Task: estimate the ML-HSE06 result for the (103) surface of CaHCl [P4/nmm] (from the bulk band edges).
Answer: ionisation energy 6.22 eV

Q: What does ML-r2SCAN give for P-B-Ge glass (40 at.% B and 11 at.% Ge, balance P) (remark: a learned potential made the glass; the modulus is about 15% above a fully relaxed glass's)?
A: The E-modulus is 103 GPa.

Task: estimate the ML-r2SCAN result for a neutral ruthenium vacancy (V_Ru) in RuCo2 [No. 140] (ruthenium-rich environment).
Answer: formation enthalpy 1.62 eV

Task: estimate the ML-r2SCAN+rVV10 result for (Al0.73Sc0.27)2O3 glass (remark: a learned potential made the glass).
Answer: formation energy per atom (E_form) -3.39 eV/atom

Q: What does ML-r2SCAN+rVV10 give for Al-Hf-O glass (cation ratio Al:Hf = 96:4) (remark: a learned potential made the glass)?
A: The formation energy per atom (E_form) is -3.25 eV/atom.

Q: What does ML-r2SCAN give for ZnMg4Si10O25 [No. 190]?
A: The static εr is 5.13.

Q: What does ML-r2SCAN give for the Ta3BC2(0001) surface [No. 187]?
A: The vacuum work function is 4.98 eV.

Q: What does ML-r2SCAN+rVV10 with HSE06 band edges give for a cubic MgAu (100) contact on LaTaO4 (001) (P2/c) (remark: this method failed a lab check)?
A: The Ec − EF at the interface is 0.65 eV.

Q: What does ML-r2SCAN+rVV10 give for (Te0.55Zr0.34Si0.11)O2 glass (remark: a learned potential made the glass)?
A: The E-modulus is 59 GPa.

Q: What does ML-r2SCAN give for Zr3Rh4Te4 [No. 121]?
A: The enthalpy of formation is -0.96 eV/atom.

Task: estimate the ML-r2SCAN+rVV10 with HSE06 band edges result for a tetragonal BaTiO3 (100)/cubic La2Sn2O7 (100) heterostructure.
Answer: hole barrier from BaTiO3 into La2Sn2O7 0.46 eV

Task: estimate the ML-r2SCAN result for Au7Pt7Ga2Ba4 [No. 63].
Answer: predicted bandgap energy 0.00 eV

Task: estimate the ML-r2SCAN+D3 result for Ge-S-Sb glass (37 at.% S and 20 at.% Sb, balance Ge) (remark: a learned potential made the glass).
Answer: formation energy per atom (ΔEf) -0.07 eV/atom

Q: What does ML-r2SCAN+rVV10 with HSE06 band edges give for a tetragonal Mo3B2 (201) contact on cubic BAs (111)B (remark: this method failed a lab check)?
A: The Ec − EF at the interface is 1.31 eV.

Q: What does ML-r2SCAN with HSE06's shift give for tantalum hafnium aluminum oxide glass (Ta0.53Hf0.42Al0.05O2.24) (remark: a learned potential made the glass; this method failed a lab check)?
A: The predicted band gap energy by the Tauc method is 4.83 eV.

Q: What does ML-r2SCAN give for Ti4Ca9Sr3O20 [No. 8]?
A: The effective mass of holes is 3.7 m₀.

Q: What does ML-r2SCAN give for γ-brass Zn8Ag5?
A: The plasma frequency ωp is 5.67 eV.

Task: estimate the ML-r2SCAN+rVV10 with HSE06 band edges result for a cubic Co2MnSn (100) contact on rhombohedral TlBiTe2 (10-14) (remark: this method failed a lab check).
Answer: Ec − EF at the interface -0.33 eV

Q: What does ML-r2SCAN give for Sn3Ti/a-HfO2 (remark: a learned potential made the glass; this method failed a lab check)?
A: The effective workfunction Φ_eff is 3.96 eV.

Task: estimate the ML-r2SCAN result for K in Pt at 550 K.
Answer: intergranular segregation free energy -1.32 eV

Q: What does ML-r2SCAN with hybrid band edges give for the GaN–a-Er0.5Ta0.5O1.45N0.36 interface (remark: a learned potential made the glass; this method failed a lab check; 4f levels left out)?
A: The electron barrier from GaN into Er0.5Ta0.5O1.45N0.36 is 1.11 eV.

Task: estimate the ML-PBEsol result for Ru3Hf5 [No. 123].
Answer: ρ(300 K) 14.3 uOhm cm

Task: estimate the ML-r2SCAN+rVV10 result for Tl2Sc4O9 [No. 165].
Answer: G 65 GPa

Q: What does an ML model of a learned potential give for amorphous Ti43Y30Sb27 oxide?
A: The density ρ is 4.70 g/cm³.